{"formula": "orthorhombic Y3ScPd2", "sg": "Immm, no. 71", "xc": "ML-r²SCAN", "bare plasma frequency ωpl [eV]": 2.64}
{"formula": "cubic Pd3Zn", "sg": "Pm-3m, no. 221", "xc": "ML-r²SCAN", "bare plasma frequency ωpl [eV]": 6.20}